# A fitted model's guesses for known or invented materials

1. Pd₃In₅ [C2/m], neutral palladium vacancy: ML-r2SCAN change of the net moment by a vacancy 0.000 μB